Q: What does ML-HSE06 give for monoclinic NiMnV$_{2}$O$_{7}$ (C2)?
A: The estimated energy gap is 2.53 eV.